Machine-learning estimates for known or invented materials.

With ML-r2SCAN+rVV10 with HSE06 band edges, we obtain for Pt3Sn(111) on ZrO2(001) (tetragonal zirconia structure) an n-type Schottky barrier of 1.57 eV. Calculations on CuPd(110) on Mg-ended KMgF3(001) (cubic perovskite structure) with ML-r2SCAN+rVV10 with HSE06 band edges yield an n-type Schottky barrier of 4.93 eV. With ML-r2SCAN+rVV10 with HSE06 band edges, we obtain for Cu(001) on AlF3(11−20) (rhombohedral trifluoride structure) an n-type Schottky barrier of 1.65 eV. With ML-r2SCAN+rVV10 with HSE06 band edges, we obtain for Al(001) on PbF2(111) (fluorite structure) an n-type Schottky barrier of 1.80 eV. With ML-r2SCAN+rVV10 with HSE06 band edges, we obtain for molybdenum(110) on a zircon-structured yttrium phosphate (100) substrate an n-type Schottky barrier of 3.29 eV. With ML-r2SCAN+rVV10 with HSE06 band edges, we obtain for Li(110) on Si3N4(10−10) (β-silicon nitride structure) an n-type Schottky barrier of 3.05 eV. Calculations on copper(001) on a Sr-ended orthorhombic perovskite-structured strontium hafnate (010) substrate with ML-r2SCAN+rVV10 with HSE06 band edges yield an n-type Schottky barrier of 2.42 eV. Calculations on Zn(0001) on LiCl(110) (rock salt structure) with ML-r2SCAN+rVV10 with HSE06 band edges yield an n-type Schottky barrier of 3.93 eV. Calculations on tungsten(110) on a matlockite-structured bismuth oxychloride (001) substrate with ML-r2SCAN+rVV10 with HSE06 band edges yield an n-type Schottky barrier of -0.11 eV. Calculations on titanium(0001) on a rock salt-structured potassium chloride (110) substrate with ML-r2SCAN+rVV10 with HSE06 band edges yield an n-type Schottky barrier of 1.15 eV. Calculations on Al(001) on CaMoO4(001) (scheelite structure) with ML-r2SCAN+rVV10 with HSE06 band edges yield an n-type Schottky barrier of 0.42 eV. With ML-r2SCAN+rVV10 with HSE06 band edges, we obtain for sodium(110) on an orthorhombic perovskite-structured lanthanum gallate (010) substrate an n-type Schottky barrier of 2.03 eV. With ML-r2SCAN+rVV10 with HSE06 band edges, we obtain for nickel(001) on an andalusite-structured Al$_2$SiO$_5$(101) substrate an n-type Schottky barrier of 2.90 eV. With ML-r2SCAN+rVV10 with HSE06 band edges, we obtain for beryllium(0001) on a rock salt-structured lithium fluoride (110) substrate an n-type Schottky barrier of 6.07 eV. Calculations on ruthenium aluminide (110) on an ilmenite-structured zinc metatitanate (0001) substrate with ML-r2SCAN+rVV10 with HSE06 band edges yield an n-type Schottky barrier of 1.65 eV. Calculations on Ti(0001) on CdF2(110) (fluorite structure) with ML-r2SCAN+rVV10 with HSE06 band edges yield an n-type Schottky barrier of 0.07 eV. Calculations on sodium(110) on a β-YF3-structured yttrium fluoride (111) substrate with ML-r2SCAN+rVV10 with HSE06 band edges yield an n-type Schottky barrier of 2.37 eV. With ML-r2SCAN+rVV10 with HSE06 band edges, we obtain for zirconium(0001) on a wolframite-structured zinc tungstate (010) substrate an n-type Schottky barrier of 0.47 eV. With ML-r2SCAN+rVV10 with HSE06 band edges, we obtain for palladium(111) on a Ca-ended orthorhombic perovskite-structured calcium titanate (010) substrate an n-type Schottky barrier of 1.73 eV. Calculations on palladium(111) on a wolframite-structured zinc tungstate (010) substrate with ML-r2SCAN+rVV10 with HSE06 band edges yield an n-type Schottky barrier of 1.12 eV. Calculations on aluminum(001) on a lithiophosphate-structured lithium phosphate (110) substrate with ML-r2SCAN+rVV10 with HSE06 band edges yield an n-type Schottky barrier of 4.06 eV. Calculations on Re(0001) on YAlO3(100) (orthorhombic perovskite structure) with ML-r2SCAN+rVV10 with HSE06 band edges yield an n-type Schottky barrier of 3.21 eV. Calculations on Bi(0001) on CaWO4(001) (scheelite structure) with ML-r2SCAN+rVV10 with HSE06 band edges yield an n-type Schottky barrier of 1.22 eV. With ML-r2SCAN+rVV10 with HSE06 band edges, we obtain for TiAl(101) on GeO2(100) (rutile structure) an n-type Schottky barrier of 0.04 eV. Calculations on Pd(001) on BN(110) (zinc blende structure) with ML-r2SCAN+rVV10 with HSE06 band edges yield an n-type Schottky barrier of 3.19 eV. Calculations on antimony(0001) on a lithium niobate-structured lithium tantalate (11$\bar{2}$0) substrate with ML-r2SCAN+rVV10 with HSE06 band edges yield an n-type Schottky barrier of 1.56 eV. With ML-r2SCAN+rVV10 with HSE06 band edges, we obtain for bismuth(0001) on a zircon-structured zirconium silicate (100) substrate an n-type Schottky barrier of 1.91 eV. With ML-r2SCAN+rVV10 with HSE06 band edges, we obtain for titanium(0001) on a rock salt-structured strontium oxide (001) substrate an n-type Schottky barrier of 0.54 eV. With ML-r2SCAN+rVV10 with HSE06 band edges, we obtain for titanium nitride (001) on a scheelite-structured strontium molybdate (112) substrate an n-type Schottky barrier of 0.49 eV. With ML-r2SCAN+rVV10 with HSE06 band edges, we obtain for Os(0001) on CaZrO3(001) (orthorhombic perovskite structure) an n-type Schottky barrier of 2.06 eV. With ML-r2SCAN+rVV10 with HSE06 band edges, we obtain for RuAl(110) on MgF2(100) (rutile structure) an n-type Schottky barrier of 2.78 eV. With ML-r2SCAN+rVV10 with HSE06 band edges, we obtain for rhenium(0001) on a scheelite-structured barium tungstate (001) substrate an n-type Schottky barrier of 1.95 eV.